Throughout this document, values are a machine-learned model's estimates of what the named functional would produce, not calculations or measurements. Some random noise has been added.

Question: For the Ag(111)/LaInO3(010) (orthorhombic perovskite structure) stack with 8.4 atoms/nm² of O between the layers (remark: not checked against measurements), what is the relaxed separation work (lower of the values for leaving the impurity on the film or on the substrate) in ML-r2SCAN? Answer: 1.36 J/m².
This section concerns TiAl(101) on HfO2(001) (tetragonal zirconia structure) with 9.2 atoms of S per square nanometre where the two meet (remark: this method failed a lab check: a work of adhesion's change between two substrates), whose relaxed adhesion energy (work per area to split the interface, minimized over which surface keeps the impurity) in ML-r2SCAN+rVV10 is 1.10 J/m2.
For the Cu(111)-on-VB(101) (CrB structure) interface carrying S at a dose of 8.9e14 cm^-2 (remark: this method has passed no lab check, and failed one on pairs that react), the ML-r2SCAN+rVV10 film-substrate work of separation (including relaxation, with the impurity remaining on the surface where it is more stable) is 1.25 J/m².
Question: For the Cr(110)/VN(110) (rock salt structure) stack with an amount of S equivalent to 1/2 ML between the layers (remark: this method has passed no lab check, and failed one on pairs that react), what is the relaxed separation work (lower of the values for leaving the impurity on the film or on the substrate) in ML-r2SCAN+rVV10? Answer: about 1.07 J/m2.
This section concerns an overlayer of CuAu(101) on B-ended NbB2(0001) (aluminium diboride structure) with Mn impurities at 1.2e15 cm⁻² at the buried interface (remark: not checked against measurements), whose work of adhesion (energy per area to part the interface into relaxed surfaces, leaving the impurity where the energy is lower) in ML-r2SCAN is about 2.8 J/m².
According to ML-r2SCAN+rVV10, the relaxed separation work for an overlayer of Bi(0001) on Al-ended V2AlC(0001) (211 MAX structure) with 7.8 atoms/nm² of F at the buried interface (remark: this method has passed no lab check, and failed one on pairs that react) equals about 0.5 J/m2.
For Co(0001)/SrO-ended SrTiO3(001) (cubic perovskite structure) with 4.0e14 Cl atoms per square centimetre between film and substrate (remark: not checked against measurements), the ML-r2SCAN relaxed separation energy per unit area is 0.2 J/m2.
